{"compound": "amorphous B72Fe14P14", "method": "ML-r2SCAN", "remark": "a learned potential made the glass; the modulus is about 15% above a fully relaxed glass's", "modulus of elasticity in tension [GPa]": 209}